# Values estimated by a neural network for known or invented materials (not simulated directly)

CaPt₄As₁₂ (#204) was studied in ML-r2SCAN meta-GGA, where its CIELAB lightness equals 74.2.

V₂MoSe₂S₄ (#156) was studied in ML-r²SCAN+rVV10, where its CIELAB lightness equals 68.7.

Within ML-r2SCAN meta-GGA, BaNa₄CaAl₂Ga₈ (#191) is found to have a CIELAB lightness of 80.4.

Within ML-r2SCAN meta-GGA, Ca₂LaZn₄Si₄ (#71) is found to have a CIELAB lightness of 73.0.

Within ML-r²SCAN+rVV10, In2Pt3Rh6 (R32) is found to have a CIELAB lightness of 86.4.

AgAl₂Se₄ (#111) was studied in ML-r²SCAN+rVV10, where its CIELAB lightness equals 39.4.

Mg₅PdIn₂ (#139) was studied in ML-r2SCAN meta-GGA, where its CIELAB lightness equals 92.2.

Mg₁₂Zn₆In₅Pt₂Rh₉ (#5) was studied in ML-r2SCAN meta-GGA, where its CIELAB lightness equals 77.7.

SrPd₂Si₂ (#12) was studied in ML-r2SCAN meta-GGA, where its CIELAB lightness equals 74.8.

Within ML-r2SCAN meta-GGA, Sr₂Au₇Zn (#115) is found to have a CIELAB lightness of 80.3.

Within ML-r2SCAN meta-GGA, TbMnGe (#186) is found to have a CIELAB lightness of 75.0.

Ag₄Hf₂Te₅ (#166) was studied in ML-r²SCAN+rVV10, where its CIELAB lightness equals 69.8.